Predictions of a model fitted to DFT (not first-principles results):

formula, space group, case, functional, remark, result
Nb3Al4Cu9Pt8, "P4/mmm, tetragonal", -, ML-DFT-r2SCAN, -, bulk modulus 200 GPa
Mg2Pt5(221) surface, "C2/c, monoclinic", -, ML-DFT-r2SCAN, -, work function 4.81 eV
Mg2V2Sn2W3O20, R3m, "(01-15) surface, from the bulk band edges", ML-DFT-HSE06, -, ionization potential 9.35 eV
C11H8CuN3O3S, "P-1, triclinic", -, ML-r²SCAN+rVV10, -, formation energy -0.14 eV/atom
amorphous Si70In24Zr6 oxide, -, -, ML-DFT-r2SCAN, a learned potential made the glass, static dielectric constant 6.57
Pd3P2S8 (palladium thiophosphate), "P-3m1, trigonal", "I substituting for S, in the growth that favours it most", ML-r²SCAN+rVV10 with HSE06 band edges, further charges may be stable, formation energy with Fermi level in mid gap 1.50 eV
"interface of In0.0625Al0.6875Ga0.25As0.1875Sb0.8125 with In0.25Al0.3125Ga0.4375As0.25Sb0.75, strained to GaSb (001)", -, -, ML-HSE06 + SOC, this method failed a lab check, hole barrier from the first layer into the second -0.14 eV
Nb3V(PO4)6, P1, -, ML-DFT-HSE06, -, formation energy -2.56 eV/atom
Zn2Si3O8, "C2/m, monoclinic", -, ML-DFT-r2SCAN, without LO-TO splitting, highest zone-center phonon 885 cm-1
monolayer GaSe supported on ZrN(100), -, -, ML-r²SCAN+rVV10 with HSE06 band edges, this method failed a lab check, electron barrier 0.47 eV
Pnma Fe3C(110) on P4/nmm BaZrN2(001), -, -, ML-r²SCAN+rVV10 with HSE06 band edges, this method failed a lab check, electron barrier 0.32 eV
"interface of InxAl1−xAs (x = 0.625) with In0.25Al0.375Ga0.375As, strained to InP (001)", -, -, ML-HSE06 + SOC, this method failed a lab check, electron barrier from the first layer into the second 0.10 eV